Estimates from a network trained on simulations for materials that may not exist:

compound; symmetry; case; functional; remark; result
monoclinic WCuGdRbO₆; P2₁; -; ML-r2SCAN; -; bulk modulus B 88 GPa
orthorhombic Ga₃O; Pnnm; -; ML-PBEsol; -; estimated energy gap 0.00 eV
tetragonal MgCsAs; P4/nmm; -; ML-r²SCAN and r²SCAN+rVV10; -; static εr 11.1
trigonal Ni₂VHf₃O₁₂; P3̄c1; -; ML-r²SCAN+U; -; shear modulus 92 GPa
monoclinic Zn₂Ca₃Rb₂As₃P₅; Cc; temperature: 300; ML-r2SCAN; -; r2SCAN-BTE orientationally averaged lattice thermal conductivity at 300 K in the isotopically pure limit 1.40 W/(m K)
tetragonal P₂Se₅; P4₁2₁2; oxygen-on-phosphorus substitution; ML-DD-RSH-CAM; further charges may be stable; E(+1/0) - E_VBM 0.97 eV
diamond-structured C(111)/Zn(0001) interface; -; -; ML-r²SCAN+rVV10; this method failed a lab check; reversible work per unit area to separate the interface into two free surfaces 0.62 J/m^2
orthorhombic Zn₃MgO₄; Pmn2₁; aluminum-on-zinc substitution; ML-r²SCAN with HSE06 band edges; further charges may be stable; E(+1/0) - E_VBM 3.16 eV
tetragonal As₂O₅; -; fluorine-on-arsenic substitution; ML-DD-RSH-CAM; further charges may be stable; E(+1/0) - E_VBM 2.75 eV
Rh₂Ge/AlGaN₂(0001) interface; -; -; ML-r2SCAN; -; γ_int 1.73 J/m^2
triclinic C₃H₁₂N₁₂O₃; P1̄; -; ML-r²SCAN+rVV10; -; heat of formation -0.13 eV atom⁻¹
a-C:H (22 at.% H, 1.887 g/cm3); -; -; ML-r²SCAN+rVV10; a learned potential made the glass; Young's modulus E 162 GPa
orthorhombic FeReZr; Amm2; -; ML-r2SCAN; -; bulk modulus B 192 GPa
amorphous iron-boron-phosphorus-carbon alloy (74 at.% Fe, 4 at.% B, 18 at.% P and 4 at.% C); -; -; ML-r2SCAN; a learned potential made the glass; dens. 7.03 g/cm3
rhombohedral Fe₃MnTa₂(0001); R3̄m; -; ML-RPBE; -; adsorption energy of OH calculated with the RPBE functional -1.39 eV
1L Bi₂Te₃/IrTe₂ interface; -; -; ML-r²SCAN+rVV10; -; rigid work of separation 0.31 J/m^2
tetragonal PtCd₂Ti₁₁Li₃O₂₀; P4mm; -; ML-HSE06; -; estimated energy gap 0.07 eV
hexagonal La; P6₃/mmc; vacancy-mediated lanthanum self-diffusion, path: the easiest; ML-r²SCAN on a learned potential's paths; -; activation energy for migration 0.33 eV
orthorhombic SnBaTe₂(110); Pmc2₁; -; ML-r2SCAN; -; ionization potential (IP) 4.17 eV
rhombohedral CdSiN₂; R3̄m; -; ML-r2SCAN; -; static εr 30.2
rhombohedral Pb₃Na₇S₁₂(011̄2); R3̄; -; ML-r2SCAN; -; surface energy σ 0.24 J/m^2
tetragonal Au₅Rh₃Mo₃Mn₉N₂; P4̄m2; -; ML-r2SCAN; without LO-TO splitting; maximum zone-center phonon frequency (no LO-TO splitting) 517 1/cm
tetragonal Tc₄K₃O₁₂(102); P4/mmm; -; ML-r²SCAN+rVV10; -; vacuum work function 4.57 eV
Pb₀.₅Ba₀.₅ZrO₃–SrTi₀.₂₅Hf₀.₇₅O₃ heterointerface, pseudomorphic on KNbO₃(001); -; -; an ML model of a dielectric-dependent hybrid + spin-orbit coupling; this method failed a lab check; valence band offset of the first layer with respect to the second layer 0.97 eV